Approximate values from a learned model for materials that may not exist

- HfO₂(11-1) [P2₁/c] on Pd₃B(001) [Pnma]: ML-r2SCAN+rVV10 (remark: this method failed a lab check) work of separation 1.53 J/m2
- a-Te₀.₃₃Sb₀.₃₁Si₀.₂₆Se₀.₁: ML-r2SCAN+rVV10 (remark: a learned potential made the glass) Young's modulus E 24.9 GPa
- Zr3Ni2RhAl3 in P-62m: ML-r2SCAN, from the Fermi surface ⟨ħω_p⟩ 3.30 eV
- HfZr₁₂Sn₃MoC₁₁ in P6₃/mmc: ML-HSE06 hybrid DFT estimated energy gap 0.00 eV
- amorphous SiO₂/HfO₂ stack with an oxide layer whose cations are 75% protactinium and 25% tin: ML-r2SCAN meta-GGA (remark: a learned potential made the glass; this method failed a lab check; the HfO2 is largely crystalline) threshold voltage shift -0.227 V
- NiGa₂Sb₃ in Imm2, neutral nickel vacancy defect, Ni-rich: ML-r2SCAN+rVV10 energy of formation 1.17 eV
- Nb₂ZnGaAgRuPt₂ in P1: ML-r2SCAN meta-GGA plasma energy 1.80 eV
- Be₄Fe₃CoSi₄ in P-3m1, (01-12) surface: ML-r2SCAN meta-GGA E_surf 1.90 J/m2
- BSe₂ in P2₁/c: ML-HSE06 hybrid DFT estimated energy gap 2.68 eV
- PdZn3 in Imm2: ML-r2SCAN meta-GGA formation energy -0.34 eV/atom
- Co(0001) on SnO2-ended BaSnO3(001) (cubic perovskite structure): ML-r2SCAN+rVV10 (remark: this method failed a lab check) work of separation 1.91 J/m2
- film of NbAu₂ on c-BN(110): ML-r2SCAN meta-GGA interfacial energy 3.69 J/m2
- HfP₂O₆ in P2₁, at 300 K: ML-r2SCAN meta-GGA phonon thermal conductivity of the isotopically pure crystal 3.07 W m⁻¹ K⁻¹
- amorphous silicon boron oxynitride (Si₀.₈₈B₀.₁₂O₁.₀₁₁N₀.₆₁₉): ML-r2SCAN with HSE06's shift (remark: a learned potential made the glass; this method failed a lab check) estimated optical band gap Eg from the Tauc plot 5.29 eV
- amorphous SiO₂/HfO₂ stack with an oxide layer whose cations are 75% rubidium and 25% praseodymium: ML-r2SCAN meta-GGA (remark: a learned potential made the glass; this method failed a lab check; the HfO2 is largely crystalline) threshold voltage shift -1.784 V
- NbV₂Mo₂ in R-3m, (01-15) surface: ML-r2SCAN meta-GGA E_surf 2.72 J/m2
- Ti₂CO₂ in Cm: ML-r2SCAN meta-GGA electrical resistivity at 300 K 56 uOhm cm
- β-Al₁.₅In₀.₂₅Ga₀.₂₅O₃/β-(In₀.₂₅Ga₀.₇₅)₂O₃ (substrate: β-Al₀.₅In₀.₂₅Ga₁.₂₅O₃(001)): an ML model of a dielectric-dependent hybrid with spin–orbit coupling (remark: this method failed a lab check) VBO (β-Al₁.₅In₀.₂₅Ga₀.₂₅O₃ − β-In₀.₅Ga₁.₅O₃) -0.40 eV
- K3Sm(BO3)2 in Pnma, (100) surface, from the bulk band edges: ML-HSE06 hybrid DFT (remark: 4f levels left out) E_vac − E_VBM 5.46 eV
- a-S₀.₇₇Ge₀.₁₇Te₀.₀₆: an ML model of a learned potential density 2.50 g/cm³
- AgCuMgSiS4 in Pc: ML-TASK estimated energy gap 3.14 eV
- HfTiO₄ in P2/c, interstitial lithium, in the growth that favours it most: ML-r2SCAN with HSE06 band edges (remark: further charges may be stable) formation energy ΔEf with the Fermi level at the center of the bandgap -0.29 eV
- amorphous Sn69Zr17Ga14 oxide: ML-r2SCAN meta-GGA (remark: a learned potential made the glass) static dielectric constant ε0 15.3
- Ca₂TiGeO₆ in Fm-3m: ML-PBE0 ε∞ 4.27